Estimates, from a fitted model

For each compound: ML-estimated atomic volume Ω [Å³]; ML-estimated Young's modulus [GPa]; ML-estimated total thermal conductivity [W/(m K)]
Al5FHg2Sr5 is 27 65 10
Bi3.13Sb0.87O7 is 15.0 110 1.2
B2Li2O10Sb2Te is 11.8 89 2.0
HgNa3O2 is 16.4 50 2.5
RbVS2O8 is 14.1 50 2.3
AsF6Rb2Tl is 20 22.6 0.68
F2H5S2Si13 is 17.4 47.0 4.8
Mg0.8Ni1.2SiO4 is 9.8 221 5.4
GaH10C6Cl is 11.0 10.2 1.9
hexagonal FeSb (P6_3/mmc, hexagonal) is 17.7 143 7.3
C6Ce3Ir8 is 14.2 207 8
CoFO4PRb is 14.1 80 2.1
monoclinic Eu4O4Se4Ti (C2/m, monoclinic) is 19.1 91 1.6
NbRb3Se4 is 36 17.2 0.79
Ho2MnB4O10 is 9.8 199 3.8
Al2As4Ba2Sr is 28 68 1.1
GeHg4Se6 is 26 42.0 0.58
Ag3B is 14.5 91 40
NiPd2Yb2 is 18.0 91 20
BaO4PTl is 16.9 53 1.4
HoPH5CS7 is 17.9 22.6 1.2
Ti4.896Si2.848Al0.1024Mg0.1536 is 15.6 224 9
Br2CsH8O8W is 13.9 20.0 0.9
CdWMoO6 is 12.3 144 3.2
BrC3ClH10O5 is 10.3 17.9 1.3
tetragonal Rb3Ag0.05Zn1.95F7 (I4/mmm, tetragonal) is 16.0 59 2.0
H18N6O6P3ReS6 is 12.2 20.0 1.6
tetragonal Fe2.85Ni0.15P (I-4, tetragonal) is 11.5 179 4.7
Cl8H4LaNO8P4 is 18.6 19.8 1.4
VTePbO5F is 14.4 64 1.1
K2Mg2Zn4Si4O15 is 13.3 93 2.6
B5H9PdI2N3 is 13.5 21.4 2.4